ML-DFT-r2SCAN gives RbRu2Ni4 (P-3m1) a predicted energy gap of 0.00 eV. ML-DFT-r2SCAN predicts that tetragonal Ir6MoZn (#123) has a predicted energy gap of 0.00 eV.